Approximate values from a learned model

- β-Al1.25In0.25Ga0.5O3–β-(Al0.25Ga0.75)2O3 heterointerface on β-Al1.5In0.25Ga0.25O3(010): an ML model of a dielectric-dependent hybrid+SOC (remark: this method failed a lab check) conduction band step from β-Al1.25In0.25Ga0.5O3 to β-Al0.5Ga1.5O3 -0.23 eV